ML-HSE gives Co3BeTe8 in C2/m an estimated E_gap of 0.00 eV.
ML-r²SCAN gives Ba6Zn2Si2Ru2O17 in P21/m (at 300 K) a κ_L (isotopically pure) of 1.57 W m-1 K-1.